Surrogate-model predictions

| compound | theory | remark | work of separation [J/m2] |
|---|---|---|---|
| ZrSiO<sub>4</sub>(101) with a Ba(110) overlayer | ML-r2SCAN+rVV10 | this method failed a lab check: a work of adhesion's change between two substrates | 1.38 |
| Fd-3m YNi<sub>2</sub>(111) with a Fm-3m LaS(100) overlayer | ML-r2SCAN+rVV10 | - | 1.87 |
| Pnma Sn<sub>2</sub>S<sub>3</sub>(001) with a Fm-3m Rh(110) overlayer | ML-r2SCAN+rVV10 | this method failed a lab check: work of separation | 2.25 |
| C2/c LaNbO<sub>4</sub>(010) with a P4<sub>2</sub>/nmc HfO<sub>2</sub>(100) overlayer | ML-r2SCAN+rVV10 | - | 1.46 |
| P6<sub>3</sub>/mmc C(0001) with a Cmcm FeAl<sub>6</sub>(100) overlayer | ML-r2SCAN+rVV10 | - | 0.29 |
| R-3m As(0001) on Cmcm Ta3N5(001) | ML-r2SCAN+rVV10 | this method failed a lab check: work of separation | 0.7 |
| Fm-3m Cu(111) on C2/m ZnV2O6(10-1) | ML-r2SCAN+rVV10 | this method failed a lab check: work of separation | 1.14 |
| Pca21 HfO2(110) on I23 Bi12SiO20(110) | ML-r2SCAN+rVV10 | - | 1.78 |
| Fm-3m HoS(100) on Fm-3m PbS(110) | ML-r2SCAN+rVV10 | this method failed a lab check: work of separation | 0.9 |
| Pnma GeS(100) with a C2/m Nb<sub>2</sub>Se(001) overlayer | ML-r2SCAN+rVV10 | this method failed a lab check: work of separation | 0.59 |
| P4/mmm Sr<sub>2</sub>Nb<sub>5</sub>O<sub>9</sub>(001) with a P6/mmm ThNi<sub>2</sub>(10-11) overlayer | ML-r2SCAN+rVV10 | - | 1.73 |
| Pm-3m LaZn(100) with a Pnma CoB(110) overlayer | ML-r2SCAN+rVV10 | - | 3.77 |
| I41md NbP(001) on P6222 NbSi2(10-10) | ML-r2SCAN+rVV10 | - | 4.26 |
| Fm-3m HoS(100) on I4/m Ti5Te4(110) | ML-r2SCAN+rVV10 | - | 0.82 |
| P6<sub>3</sub>/mmc AuSn(0001) with a Fm-3m DyH<sub>2</sub>(111) overlayer | ML-r2SCAN+rVV10 | - | 1.97 |
| Ibam SiSe<sub>2</sub>(010) with a Pm-3m YMg(100) overlayer | ML-r2SCAN+rVV10 | this method failed a lab check: work of separation | 2.95 |
| Fm-3m VH2(111) on Fd-3m LaMg2(111) | ML-r2SCAN+rVV10 | - | 2.02 |
| P6<sub>3</sub>/mmc MoTe<sub>2</sub>(0001) with an I4/mmm Ba<sub>2</sub>ZrO<sub>4</sub>(001) overlayer | ML-r2SCAN+rVV10 | - | 0.39 |
| HfSi(111) with a Cu<sub>3</sub>Au(111) overlayer | ML-r2SCAN+rVV10 | this method has passed no lab check, and failed one on pairs that react | 2.82 |
| I4<sub>1</sub>/amd Mo<sub>2</sub>N(100) with a Fm-3m InTe(111) overlayer | ML-r2SCAN+rVV10 | - | 1.73 |
| P6<sub>3</sub>/mmc V<sub>2</sub>GaC(0001) with a C2/m CoGe(100) overlayer | ML-r2SCAN+rVV10 | - | 4.55 |
| I4/m CsAgO(100) with a P6<sub>3</sub>mc PbI<sub>2</sub>(0001) [4H polytype] overlayer | ML-r2SCAN+rVV10 | - | 0.16 |
| I4/mcm Ta<sub>2</sub>Si(101) with a Fm-3m Pb(100) overlayer | ML-r2SCAN+rVV10 | - | 1.99 |
| P-6m2 LiPd(10-11) on Pm-3m ScRh3(100) | ML-r2SCAN+rVV10 | - | 3.16 |